A vacancy on the H sublattice in Ca2(C2O4)F2·2H2O [C2/m] was studied in ML-HSE06 (remark: further charges may be stable), where its (-/0) CTL above the VBM equals 2.17 eV.
Ti8SbSi15O47F [P1] was studied in ML-G0W0 with spin-orbit coupling, where its estimated band gap equals 4.86 eV.
Within ML-r²SCAN, Ca13Zn3Si2O20 [P-1] is found to have a mean linear CTE at 300 K of 11.1 ppm/°C.
Within ML-r²SCAN, Rh10Ga21In2Mg31 [P-3m1] is found to have a shear elastic modulus of 37.6 GPa.
Within ML-HSE06, Ir5MoHf6 [Cmmm] is found to have an estimated band gap of 0.00 eV.
Au(001) on LaGaO3(120) (orthorhombic perovskite structure) was studied in ML-r²SCAN+rVV10 (remark: this method failed a lab check), where its reversible work per unit area to separate the interface into two free surfaces equals 0.90 J m⁻².
Within ML-r²SCAN, ZnSr2N2 [I4/mmm] (temperature: 300) is found to have an isotropic average of the lattice thermal conductivity tensor at 300 K without isotopic disorder (phonon Boltzmann equation, r2SCAN meta-GGA) of 7.5 W/(m·K).
The Sn_Sr + Sr_Sn antisite pair in SrSnO3 (strontium stannate) [Pnma] (charge: 0) was studied in ML-r²SCAN, where its formation energy of a pair of neighbouring anti-site defects equals 4.40 eV.
Within ML-r²SCAN+rVV10 with HSE06 band edges, a substitutional Ru impurity at the Ga site in Al2GaSb3 [Cc] (remark: further charges may be stable) is found to have a (-/0) CTL above the VBM of 0.78 eV.
Within ML-r²SCAN+rVV10, Pmmn Cu3Al(100) on Pnma Sb2S3(100) (remark: this method failed a lab check) is found to have a work per unit area to separate the interface into two free surfaces of 0.88 J m⁻².
A substitutional In impurity at the Cd site in ordered CdTe0.75Se0.25 [P-43m] was studied in ML-HSE06 (remark: further charges may be stable), where its (0/+) CTL above the VBM equals 1.45 eV.
Sc on Bi's site in Sr2Bi2O7 [Imma] was studied in ML-r²SCAN with HSE06 band edges (remark: further charges may be stable), where its (0/+) CTL above the VBM equals 0.89 eV.
FeCaLuSrO5 [P4mm] was studied in ML-HSE06, where its high-frequency dielectric constant equals 4.00.
Interstitial Li in Si [Fd-3m] was studied in ML-HSE06 (remark: further charges may be stable), where its (0/+) CTL above the VBM equals 1.15 eV.
The (30-1) surface of BaSr2I6 [C2/c] was studied in ML-r²SCAN, where its valence band maximum below the vacuum level equals 6.41 eV.
Within ML-r²SCAN, NiYCaS3 [Pnnm] is found to have an E_form of -1.84 eV atom⁻¹.
The (130) surface of Ti2ThN4 [Cmcm] was studied in ML-r²SCAN, where its surface energy per unit area equals 1.18 J m⁻².
SrFe3O13P3 [P21/m] was studied in ML-r²SCAN+U and HSE06, where its static ε_r equals 10.4.
Within ML-r²SCAN+U and HSE06, Ni3V2O8 (nickel orthovanadate) [P4332] is found to have a static ε_r of 9.3.
Within ML-r²SCAN, MoLi6N4 [P42/nmc] (remark: without LO-TO splitting) is found to have a top zone-centre optical mode of 874 cm⁻¹.
CaB2C16 [Cmmm] was studied in ML-r²SCAN, where its compression modulus equals 123 GPa.
The (100) surface of ordered Ga0.75Al0.25Sb [P-43m] was studied in ML-RPBE, where its energy of hydrogen adsorption with the revised Perdew–Burke–Ernzerhof (RPBE) functional equals 0.51 eV.
The (102) surface of Ag3Cr3Al2O8 [P4/mbm] was studied in an ML model of the study of adsorption in HSE06+D4 (starting from r²SCAN's structures), where its HSE06+D4 adsorption energy of oxygen equals 0.87 eV.
Co2N (dicobalt nitride) [Pnnm] was studied in ML-r²SCAN, where its estimated band gap equals 0.00 eV.
Within ML-r²SCAN+U+rVV10, the (001) surface of BeKO2 [C2/m] is found to have a valence band maximum below the vacuum level of 3.52 eV.
Within ML-r²SCAN+rVV10 with HSE06 band edges, the α-In2Se3 monolayer (octahedral In down)/Ir(111) interface (remark: this method failed a lab check) is found to have an electron Schottky barrier of -0.28 eV.
Within ML-r²SCAN, BeLiNaS2 [P3m1] is found to have a static ε_r of 8.6.
MgO-Al2O3-Ta2O5 glass (25.4 mol% Al2O3 and 23.9 mol% Ta2O5, balance MgO) was studied in ML-r²SCAN (remark: a learned potential made the glass), where its estimated band gap including tail states equals 3.96 eV.
the MnSb2Te4 homobilayer was studied in ML-r²SCAN+rVV10 (remark: this method failed a lab check), where its energy per unit area required to separate the layers equals 0.314 J m⁻².
Within ML-HSE06, IrV7CdAg7F48 [C2/m] is found to have an estimated band gap of 1.41 eV.
Within ML-r²SCAN+rVV10, NiAs(10-11) grown on CaZn2P2(0001) (remark: this method failed a lab check) is found to have a work per unit area to separate the interface into two free surfaces of 1.49 J m⁻².
Within ML-r²SCAN with HSE06's shift, Hf0.61La0.23Sc0.16O0.72N0.72 glass (remark: a learned potential made the glass; this method failed a lab check) is found to have an estimated optical band gap (Tauc) of 3.19 eV.